Surrogate-model predictions for real and hypothetical materials (not first-principles results):

ML-r2SCAN+rVV10 with HSE06 band edges run on TiN (001) bonded to LiCl (110) finished: Φ_Bn = 2.65 eV
ML-r2SCAN+rVV10 with HSE06 band edges run on Fe (110) bonded to Sr-terminated SrZrO3 (101) finished: Φ_Bn = 1.34 eV
ML-r2SCAN+rVV10 with HSE06 band edges run on W(110) on ZrO2(−111) (baddeleyite structure) finished: Φ_Bn = 1.48 eV
ML-r2SCAN+rVV10 with HSE06 band edges run on CuAu (101) bonded to baddeleyite-type HfO2 (001) finished: Φ_Bn = 1.91 eV
ML-r2SCAN+rVV10 with HSE06 band edges run on Ag(001) on CaZrO3(001) (orthorhombic perovskite structure) finished: Φ_Bn = 2.01 eV
ML-r2SCAN+rVV10 with HSE06 band edges run on V (110) bonded to Sb2O3 (100) finished: Φ_Bn = 1.00 eV
ML-r2SCAN+rVV10 with HSE06 band edges run on NiAl (110) bonded to La2SiO5 (100) finished: Φ_Bn = 2.45 eV
ML-r2SCAN+rVV10 with HSE06 band edges run on Cu3Au (111) bonded to PbWO4 (101) finished: Φ_Bn = 2.07 eV
ML-r2SCAN+rVV10 with HSE06 band edges run on Pd(111) on TiO2(001) (anatase structure) finished: Φ_Bn = 0.67 eV
ML-r2SCAN+rVV10 with HSE06 band edges run on CuZn(110) on ScPO4(100) (zircon structure) finished: Φ_Bn = 2.04 eV
ML-r2SCAN+rVV10 with HSE06 band edges run on Au(001) on Nb2O5(110) (B-type pentoxide structure) finished: Φ_Bn = 1.76 eV
ML-r2SCAN+rVV10 with HSE06 band edges run on Al (111) bonded to Ta3N5 (011) finished: Φ_Bn = 0.08 eV